Machine-learning estimates for known or invented materials

[ML-r²SCAN] La2NbPd9 (P4/mmm): incompressibility = 142 GPa